# Approximate values from a learned model for real and hypothetical materials (not first-principles results)

With ML-r2SCAN+rVV10 with HSE06 band edges, we obtain for Im-3m W(110) on Cmcm KCuO2(110) (remark: this method failed a lab check) an electron barrier of 0.44 eV. With ML-r2SCAN+rVV10 with HSE06 band edges, we obtain for Im-3m W(110) on I-42m Cu2CdGeSe4(103) (remark: this method failed a lab check) an electron barrier of 0.18 eV.